Estimated by a model fitted to DFT

At the surrogate HSE06 level, a copper interstitial neighboring a sodium dopant on a silicon site in α-quartz SiO<sub>2</sub> shows a pairing energy for Na<sub>Si</sub>′ + Cu<sub>i</sub><sup>•</sup> ⇌ (Na<sub>Si</sub>-Cu<sub>i</sub>)<sup>×</sup> (positive = bound) of 3.19 eV.
According to surrogate HSE06, a boron dopant on a carbon site neighboring an aluminum dopant on a carbon site in 4H-SiC (space group P6<sub>3</sub>mc) has a pairing energy for neutral pair from neutral constituents (positive = bound) of 1.33 eV.
According to estimated r²SCAN, Au migration by the interstitial mechanism in ZrO2 (space group P42/nmc) (tetragonal, charge -1) has a migration barrier of 1.33 eV.
At the estimated HSE06 level, Si on N's site next to a vacancy of Al in wurtzite AlN (space group P63mc) shows a pairing energy for Si<sub>N</sub><sup>••••</sup> + V<sub>Al</sub><sup>•</sup> ⇌ (Si<sub>N</sub>-V<sub>Al</sub>)<sup>•••••</sup> (positive = bound) of 7.74 eV.
At the ML-predicted HSE06 level, a silicon dopant on an oxygen site neighboring a lithium dopant on a hafnium site in baddeleyite-type HfO<sub>2</sub> shows a pairing energy for Fermi level in the middle of the gap (positive = bound) of 4.82 eV.
According to ML-HSE06, a lithium interstitial neighboring an yttrium dopant on an aluminum site in corundum (Al<sub>2</sub>O<sub>3</sub>) has a pairing energy for Fermi level at the valence band maximum (positive = bound) of -0.28 eV.
According to estimated HSE06, Br migration by the interstitial mechanism in GaN (space group P63mc) (wurtzite, charge +3) has a migration barrier of 1.47 eV.
At the ML-HSE06 level, a hydrogen interstitial neighboring a germanium dopant on a zirconium site in ordered Hf<sub>0.5</sub>Zr<sub>0.5</sub>O<sub>2</sub> (space group Pc) (alloy in an ordered configuration) (remark: shallow levels aren't counted) shows an ε(+1/-1) − E<sub>v</sub> of 3.71 eV.
At the ML-estimated HSE06 level, a chromium interstitial neighboring an oxygen antisite on the nitrogen site in Si<sub>2</sub>N<sub>2</sub>O (space group Cmc2<sub>1</sub>) (remark: shallow levels aren't counted) shows an ε(0/-1) − E<sub>v</sub> of 4.23 eV.
According to ML-HSE06, a sodium interstitial neighboring substitutional rhenium in Si has a pairing energy for Re<sub>Si</sub><sup>••</sup> + Na<sub>i</sub><sup>•</sup> ⇌ (Re<sub>Si</sub>-Na<sub>i</sub>)<sup>•••</sup> (positive = bound) of -0.59 eV.
According to ML-HSE06, a niobium dopant on a gallium site neighboring a copper dopant on a gallium site in β-Ga<sub>2</sub>O<sub>3</sub> (space group C2/m) (remark: shallow levels aren't counted) has an ε(+1/0) − E<sub>v</sub> of 2.18 eV.
According to surrogate HSE06, a strontium dopant on a germanium site neighboring a gallium dopant on a germanium site in rutile GeO<sub>2</sub> (remark: shallow levels aren't counted) has an E<sub>c</sub> − ε(-2/-3) of 1.67 eV.
According to ML-r²SCAN, oxygen-vacancy-assisted migration of oxygen-site carbon in bixbyite In<sub>2</sub>O<sub>3</sub> (space group Ia-3) (2- charge state) has a migration barrier of 2.53 eV.
At the ML-estimated r²SCAN level, migration of the zirconium interstitial in fluorite-type CaF<sub>2</sub> (space group Fm-3m) (2+ charge state) shows a migration barrier of 2.24 eV.
At the ML-predicted HSE06 level, an oxygen interstitial neighboring substitutional oxygen in Ge shows a pairing energy for Fermi level at the valence band maximum (positive = bound) of 0.95 eV.
According to ML-HSE06, a zirconium dopant on a gallium site neighboring an iron dopant on a gallium site in gallium arsenide GaAs (remark: shallow levels aren't counted) has an ε(+1/0) − E<sub>v</sub> of 0.21 eV.